Q: What does ML-r²SCAN give for the (100) facet of Pd3Sb (Pmma)?
A: The E_surf is 1.11 J/m^2.

Task: estimate the ML-r2SCAN+rVV10 result for the (20-1) facet of Tb2Sc3S7 (C2/m).
Answer: E_surf 0.84 J/m^2

Task: estimate the ML-r²SCAN result for the (101) facet of WAlGe (Fdd2).
Answer: E_surf 1.93 J/m^2

Q: What does ML-r²SCAN give for the (001) facet of CaSrSiO4 (P2_1/m)?
A: The E_surf is 0.74 J/m^2.